1. Ti(0001) on MgWO4(−111) (wolframite structure): ML-r²SCAN+rVV10 with HSE06 band edges n-SBH 0.70 eV